Q: What does ML-r2SCAN+rVV10, quasi-harmonic to first order give for Ag5Nd3Bi2O10 (P-1, #2)?
A: The mean linear thermal expansion at 300 K by r2SCAN is 3.9 10⁻⁶/K.

Task: estimate the ML-DFT (r2SCAN) result for Y6Sc8Ga2SbP3S8 (P4mm, #99).
Answer: mean linear thermal expansion at 300 K 11.1 ppm/K

Task: estimate the ML-r2SCAN, quasi-harmonic to first order result for Co21Zn2C6 (Amm2).
Answer: mean linear thermal expansion at 300 K by r2SCAN 11.4 10⁻⁶/K

Task: estimate the ML-r2SCAN, quasi-harmonic to first order result for ThPa3Cu2C2 (P6_3/mmc, #194).
Answer: mean linear thermal expansion at 300 K by r2SCAN 8.2 10⁻⁶/K

Q: What does ML-r2SCAN, quasi-harmonic to first order give for NaAsTeO5 (P3m1)?
A: The mean linear thermal expansion at 300 K by r2SCAN is 14.7 10⁻⁶/K.

Task: estimate the ML-r2SCAN, quasi-harmonic to first order result for CuZr4S8 (P3m1, #156).
Answer: mean linear thermal expansion at 300 K by r2SCAN 12.2 10⁻⁶/K

Q: What does ML-r2SCAN+rVV10, quasi-harmonic to first order give for Mn2V2Ni2Se7 (P-31m, #162)?
A: The mean linear thermal expansion at 300 K by r2SCAN is 14.2 10⁻⁶/K.

Q: What does ML-r2SCAN+rVV10 give for Mg2In3GaSe8 (P-1, #2)?
A: The mean linear thermal expansion at 300 K is 8.1 ppm/K.